Surrogate-model predictions

{"formula": "bcc Cs (100)/hexagonal HfB2 (10-11)", "xc": "ML-estimated r2SCAN+rVV10", "work of separation [J/m²]": 0.73}
{"formula": "cubic La (100)/A15 W (110)", "xc": "ML-estimated r2SCAN+rVV10", "work of separation [J/m²]": 3.29}
{"formula": "Fm-3m Rh(110) on P4/mcc TaTe4(100)", "xc": "ML-estimated r2SCAN+rVV10", "work of separation [J/m²]": 2.32}
{"formula": "cubic C (110)/half-Heusler LiAlGe (110)", "xc": "ML-estimated r2SCAN+rVV10", "work of separation [J/m²]": 3.53}
{"formula": "CuAu-type NbIr (110)/orthorhombic ZrPtGe (100)", "xc": "ML-estimated r2SCAN+rVV10", "work of separation [J/m²]": 4.35}
{"formula": "GdFeO3-type SrRuO3 (010)/rhombohedral Ni3S2 (10-11)", "xc": "ML-estimated r2SCAN+rVV10", "work of separation [J/m²]": 1.9}
{"formula": "P-6m2 WC(11-20) on P63/mmc MnAs(10-10)", "xc": "ML-estimated r2SCAN+rVV10", "work of separation [J/m²]": 2.21}
{"formula": "hexagonal ScB2 (10-11)/orthorhombic Ba2ZnAs2 (010)", "xc": "ML-estimated r2SCAN+rVV10", "remark": "this method failed a lab check: work of separation", "work of separation [J/m²]": 0.87}